Machine-learning estimates, not calculations

Crystal	Functional	Remark	Work of separation [J/m²]
P2<sub>1</sub>/m Nb<sub>2</sub>Se<sub>3</sub>(10-1)/Fm-3m Pt(110) stack	ML-predicted r2SCAN+rVV10	-	1.91
Ag(001)/fluorite-type CaF<sub>2</sub>(110) interface	ML-predicted r2SCAN+rVV10	this method failed a lab check: a work of adhesion's change between two substrates	0.52
I-42d CuInSe<sub>2</sub>(110)/I4<sub>1</sub>/amd ThCl<sub>4</sub>(101) stack	ML-predicted r2SCAN+rVV10	-	0.35
Gd3NbO7(100) (Cmcm)/cesium hexachloroplatinate (100) (Fm-3m)	ML-predicted r2SCAN+rVV10	-	1.06
P-3m1 BaMg<sub>2</sub>P<sub>2</sub>(10-11)/P4<sub>2</sub>/nmc ZrO<sub>2</sub>(100) stack	ML-predicted r2SCAN+rVV10	-	1.07
Fm-3m InTe(100)/P2<sub>1</sub>2<sub>1</sub>2<sub>1</sub> BeO<sub>2</sub>H<sub>2</sub>(001) stack	ML-predicted r2SCAN+rVV10	this method failed a lab check: work of separation	0.43
C2/c Al<sub>2</sub>Ge<sub>2</sub>O<sub>7</sub>(110)/Immm Na<sub>2</sub>PtO<sub>2</sub>(011) stack	ML-predicted r2SCAN+rVV10	-	1.69
Pnnm NiSb<sub>2</sub>(010)/P6<sub>3</sub>/mmc AlTi<sub>4</sub>N<sub>3</sub>(0001) stack	ML-predicted r2SCAN+rVV10	-	2.95